Properties predicted by machine learning for materials that may not exist (not calculations).

Q: What does ML-r2SCAN give for ZnCdS2 (space group Pmc21) (temp. 300 K)?
A: The percentage contribution of four-phonon processes to the scattering of heat-carrying phonons is 19.6.

Task: estimate the ML-r2SCAN result for YLaCa2Te5 (space group Cmc21).
Answer: maximum harvesting FOM (e_31,f)²/(ε_0ε_r) 1.34 GPa

Task: estimate the ML-r²SCAN+rVV10 result for MoP(10-10) on an AlInP2(100) [zincblende (110)] substrate.
Answer: minimum distance across the interface d_min 2.20 Å

Task: estimate the ML-r2SCAN result for Pb9Mn3Ba2As7 (space group P-6).
Answer: interband imaginary permittivity ε″ at 1.5 eV 20.2

Q: What does ML-r²SCAN+rVV10 give for ZnLaSbTe (space group R-3m)?
A: The Debye temperature θ_D is 150 K.

Q: What does ML-r2SCAN give for Ti5Al8 (space group I-43m)?
A: The elastic modulus is 168 GPa.

Q: What does ML-r2SCAN give for Zr5VRu4 (space group P4/mmm)?
A: The reflectivity at 633 nm is 55.2 %.

Q: What does ML-r2SCAN give for SrSi2O2N2 (space group R3c)?
A: The vibrational contribution to the free energy at 1000 K is -143 meV/atom.

Q: What does ML-r2SCAN give for AgIr3Sc2 (space group P-3m1)?
A: The second-order elastic constant C13 is 126 GPa.

Q: What does ML-r²SCAN+rVV10 give for Ca9Zn3C2 (space group P-3m1)?
A: The reflectivity at 633 nm is 44.2 %.

Task: estimate the ML-r2SCAN result for SrGeIrO6 (space group P-31c).
Answer: predicted volume deformation potential of the minimum direct band gap 0.49 eV

Task: estimate the ML-r²SCAN+U result for Na3MoF7 (space group Cm).
Answer: vibrational contribution to the free energy at 600 K -99 meV/atom

Task: estimate the ML-r2SCAN result for Rh3Pd2Ni2V2Zr (space group Cmcm).
Answer: longitudinal sound velocity v_L 5.67 km/s

Task: estimate the ML-r2SCAN result for PdZnK4S4 (space group Pccm).
Answer: slope of E_g versus pressure 10 meV/GPa

Q: What does ML-r2SCAN give for IrAg3Th4 (space group I4/mmm)?
A: The width of the photon-energy range with hyperbolic dispersion is 0.000 eV.

Task: estimate the ML-r2SCAN result for Ru2Zn3Ca4O12 (space group C2/c).
Answer: ratio of bulk to shear moduli (K/G) 2.49